Values estimated by a neural network for materials that may not exist (not calculations).

When an Y$_3$Si$_5$ contact to β-Ga$_2$O$_3$($\bar{2}$01) is calculated with ML-r2SCAN with HSE06 band edges (remark: this method failed a lab check), the electron barrier height is -0.30 eV. When the (001) Na$_2$LaAlS$_4$ surface in #121 is calculated with ML-r²SCAN, the VBM depth below vacuum is 4.44 eV. When RhCa5In6 in Cmmm is calculated with ML-r²SCAN, the formation energy from the elements is -0.53 eV per atom. We ran ML-r²SCAN on SnTaF$_7$ in #11 and found that its effective mass of electrons is 6.6 m_e. When Cs3Ac2YO6 in C2/m is calculated with ML-r²SCAN, the effective hole mass is 2.08 m_e. When amorphous Ga12Sb10Te35Se43 is calculated with ML-r2SCAN+D3 (remark: a learned potential made the glass), the estimated electronic gap not counting tail states is 1.07 eV. When the β-AlGaO$_3$/β-AlIn$_x$Ga$_{1-x}$O$_3$ (x = 0.25) interface grown on β-Al$_{0.5}$Ga$_{1.5}$O$_3$($\bar{2}$01) is calculated with an ML model of a dielectric-dependent hybrid + SOC (remark: this method failed a lab check), the barrier height for holes going from β-AlGaO$_3$ to β-AlIn$_{0.25}$Ga$_{0.75}$O$_3$ is -0.19 eV. When a single palladium impurity atom in Au is calculated with ML-r²SCAN, the E$_{sol}$ relative to the pure solute element is -0.25 eV.